| formula | space group | functional | bulk modulus B [GPa] |
|---|---|---|---|
| CdF8Na2Y | #47 | ML-r²SCAN | 65 |
| Cu2NTa2 | #144 | ML-r²SCAN+rVV10 | 226 |
| FeNiRhTi3Zn3 | #174 | ML-r²SCAN | 143 |
| MgBIrAl | F-43m | ML-r²SCAN | 174 |
| C7H7NO3W | #2 | ML-r²SCAN+rVV10 | 12 |
| Ca4RaTe5 | #139 | ML-r²SCAN+rVV10 | 38 |
| Ga2HfRh | #63 | ML-r²SCAN | 159 |
| CeCuO3 | Ama2 | ML-r²SCAN | 144 |
| Zr6In2N | Fm-3m | ML-r²SCAN | 120 |
| AlGa3Ti4 | #47 | ML-r²SCAN | 124 |
| Nb4CoSiPd2 | P-6m2 | ML-r²SCAN | 189 |
| Al2SbSn8 | #71 | ML-r²SCAN | 49 |
| CaLiP | #62 | ML-r²SCAN | 52 |
| FeIr6N | #123 | ML-r²SCAN | 325 |
| I6In5Li | #12 | ML-r²SCAN+rVV10 | 17 |
| TiLaZn2Ge2 | P-3m1 | ML-r²SCAN | 91 |
| La5S2 | C2/c | ML-r²SCAN | 41 |
| As2GaLa6Te3 | #12 | ML-r²SCAN+rVV10 | 61 |
| PbGaTe2 | R-3m | ML-r²SCAN+rVV10 | 50 |
| AsPRu2Sr | #107 | ML-r²SCAN | 79 |
| KMg6Y5 | #71 | ML-r²SCAN | 35 |
| Cu2GeMnO5 | #25 | ML-r²SCAN+U | 102 |
| F8GeMg2 | #12 | ML-r²SCAN | 75 |
| CrPd2Co | Pmmn | ML-r²SCAN | 149 |